ML estimates for real and hypothetical materials (not first-principles results)

ML-HSE06 predicts that triclinic Ba2NaO2Br (P1) has a predicted VBM–CBM gap of 3.99 eV.
ML-HSE06 predicts that trigonal SrZnSnF6 (P312) has a predicted VBM–CBM gap of 4.88 eV.
ML-r2SCAN+rVV10 predicts that a cubic ZnS(100)/cubic CaS(100) stack (remark: this method failed a lab check) has a work of separation of 0.85 J/m^2.
ML-r2SCAN+U on a learned potential's paths gives calcium vacancy (V(Ca)) diffusion in triclinic CaMn3Mo6O16 (P1) (ion charge: 2, path: the easiest) a diffusion energy barrier of 1.87 eV.